| formula | functional | remark | E_c − E_F at the interface [eV] |
|---|---|---|---|
| β-Zr2N2S(10-10) with a cubic TmMg(110) overlayer | ML-r2SCAN+rVV10 with HSE06 band edges | this method failed a lab check; 4f levels left out | -0.12 |
| tetragonal NbO2(101) with a cubic Nb3Pt(111) overlayer | ML-r2SCAN+rVV10 with HSE06 band edges | this method failed a lab check | 0.33 |
| P4/mcc NbTe4(100) on Pnma LaRhO3(110) | ML-r2SCAN+rVV10 with HSE06 band edges | this method failed a lab check | 1.03 |
| Fm-3m Cu(110) on Pnma Ca2Sn(001) | ML-r2SCAN+rVV10 with HSE06 band edges | this method failed a lab check | 0.43 |
| P63/mmc VP(10-10) on Fm-3m CaO(100) | ML-r2SCAN+rVV10 with HSE06 band edges | this method failed a lab check | 4.21 |
| P4/mmm TiAlN2(001) [rock salt (100)] on Pna21 MgGeN2(100) | ML-r2SCAN+rVV10 with HSE06 band edges | this method failed a lab check | 1.48 |
| P4/mmm CoPt(001) on P63cm YInO3(11-20) | ML-r2SCAN+rVV10 with HSE06 band edges | this method failed a lab check | 0.36 |
| I41md NbAs(001) on P4/mmm TlAlF4(001) | ML-r2SCAN+rVV10 with HSE06 band edges | this method failed a lab check | 1.20 |
| orthorhombic ScAlN2(100) [wurtzite (11-20)] with a tetragonal TaRu(101) overlayer | ML-r2SCAN+rVV10 with HSE06 band edges | this method failed a lab check | 1.65 |
| Pm-3m ScAl3(100) on P63/mmc MoTe2(0001) | ML-r2SCAN+rVV10 with HSE06 band edges | this method failed a lab check | 0.29 |
| hexagonal MoSe2(0001) with a monoclinic MoTe2(001) overlayer | ML-r2SCAN+rVV10 with HSE06 band edges | this method failed a lab check | 0.79 |
| monoclinic HgCdO2(100) with a trigonal TiSe2(0001) overlayer | ML-r2SCAN+rVV10 with HSE06 band edges | this method failed a lab check | 0.76 |